Learned estimates of DFT results for possibly hypothetical materials (not first-principles results):

ML-HSE06 gives RbGdMgSe₃ (Cmcm, orthorhombic) an estimated bandgap energy of 3.36 eV.
ML-DD-r2SCANH with spin-orbit coupling predicts that CaHSi₂B₂O₈F (P1, triclinic) has an estimated bandgap energy of 10.12 eV.
ML-G0W0 with spin-orbit coupling gives FrSr₃Sc₂CuO₄F₇ (I4/mcm, tetragonal) an estimated bandgap energy of 4.06 eV.
ML-HSE06 predicts that Ba5In2Ag5Bi3Te9Se6 (P1) has an estimated bandgap energy of 1.24 eV.
ML-HSE06 predicts that Zn2HfCl8 (C2/m) has an estimated bandgap energy of 4.80 eV.
ML-HSE06 gives AcIBrF (R3m, rhombohedral) an estimated bandgap energy of 4.63 eV.
ML-G0W0 with spin-orbit coupling predicts that Rb₂Y₂B₂SeO₁₀ (C222₁, orthorhombic) has an estimated bandgap energy of 5.41 eV.
ML-HSE06 predicts that LiCuZnSiGa₄ (Pc, monoclinic) has an estimated bandgap energy of 0.00 eV.
ML-DD-r2SCANH with spin-orbit coupling predicts that CdBeTe₂ (R32, rhombohedral) has an estimated bandgap energy of 2.38 eV.
ML-HSE06 predicts that SrPbCdO₄ (P2/m, monoclinic) has an estimated bandgap energy of 2.08 eV.
ML-HSE06 gives Ba2Sr4Hf3Mn3O18 (C2/m) an estimated bandgap energy of 3.11 eV.
ML-HSE06 gives Sr₂MgScNiF₁₁ (R3̄m, rhombohedral) an estimated bandgap energy of 6.83 eV.